Formula	Space group	Functional	Remark	Result
Ca6Y4Sn3Pt2	Cm	ML-r²SCAN	-	room-temperature resistivity 129 micro-ohm cm
GaAs0.9375Sb0.0625/Al0.25Ga0.75As0.25P0.75 on Ge(110)	-	ML-HSE06 + SOC	this method failed a lab check	conduction band offset (Al0.25Ga0.75As0.25P0.75 relative to GaAs0.9375Sb0.0625) 0.24 eV
amorphous Si0.47La0.39Al0.14O1.735	-	ML-HSE	a learned potential made the glass	predicted bandgap energy with band tails included 5.72 eV
P42/mnm GeO2(100) on P63/mmc TlInS2(0001)	-	ML-r2SCAN+rVV10 with HSE06 band edges	-	valence band offset (GeO2 relative to TlInS2) -3.94 eV